Surrogate-model predictions for real and hypothetical materials (not simulated directly):

Calculations on Ca3O14TeV2Zn3 (P321) with ML-r2SCAN+rVV10 yield an E_form of -2.43 eV/atom.
Calculations on Tc on Sr's site in LiSr2TcN4 (P21/m) with ML-r2SCAN with HSE06 band edges (remark: further charges may be stable) yield a transition level ε(0/-) measured from the VBM of 2.43 eV.